the MgO(100) (Fm$\bar{3}$m)/LiH(100) (Fm$\bar{3}$m) heterointerface was studied in ML-r2SCAN+rVV10 with HSE06 band edges, where its valence offset (film less substrate) equals -1.6 eV.

the ScPtSb(110) (F$\bar{4}$3m)/4H SiC(10$\bar{1}$0) heterointerface, fit 2 was studied in ML-r2SCAN+rVV10 with HSE06 band edges, where its valence offset (film less substrate) equals 1.7 eV.

Within ML-r2SCAN+rVV10 with HSE06 band edges, Cmcm CaPtO3(011) on P63/m Ba4Ta2O9(10-10) is found to have a valence offset (film less substrate) of 0.0 eV.

the Bi$_2$Se$_3$(0001) (R$\bar{3}$m)/GaAs(100) (F$\bar{4}$3m) heterointerface was studied in ML-r2SCAN+rVV10 with HSE06 band edges, where its valence offset (film less substrate) equals -1.1 eV.

the La$_2$O$_3$(0001) (P$\bar{3}$m1)/Pr$_2$O$_2$Se(0001) (P$\bar{3}$m1) heterointerface was studied in ML-r2SCAN+rVV10 with HSE06 band edges (remark: 4f levels left out), where its valence offset (film less substrate) equals -1.7 eV.

Within ML-r2SCAN+rVV10 with HSE06 band edges, the Ge(110) (Fd$\bar{3}$m)/Ca$_2$GeO$_4$(010) (Pnma) heterointerface is found to have a valence offset (film less substrate) of 3.9 eV.

Fm-3m Rb2O(110) on Fm-3m Rb2Se(111) was studied in ML-r2SCAN+rVV10 with HSE06 band edges, where its valence offset (film less substrate) equals 0.8 eV.

Within ML-r2SCAN+rVV10 with HSE06 band edges, the BaO(100) (Fm$\bar{3}$m)/ScNiSb(110) (F$\bar{4}$3m) heterointerface is found to have a valence offset (film less substrate) of -2.8 eV.

Within ML-r2SCAN+rVV10 with HSE06 band edges, the La$_2$Si$_2$O$_7$(001) (P2$_1$/c)/CaO(100) (Fm$\bar{3}$m) heterointerface is found to have a valence offset (film less substrate) of -1.3 eV.

Within ML-r2SCAN+rVV10 with HSE06 band edges, the LaSF(001) (P4/nmm)/CuPN$_2$(100) (I$\bar{4}$2d) heterointerface is found to have a valence offset (film less substrate) of -0.9 eV.

the CaSc$_2$O$_4$(101) (Pnma)/TiS$_3$(001) (P2$_1$/m) heterointerface was studied in ML-r2SCAN+rVV10 with HSE06 band edges, where its valence offset (film less substrate) equals -0.9 eV.

Within ML-r2SCAN+rVV10 with HSE06 band edges, the V$_2$O$_5$(001) (P2$_1$/m)/MgTe$_2$(110) (Pa$\bar{3}$) heterointerface is found to have a valence offset (film less substrate) of -2.3 eV.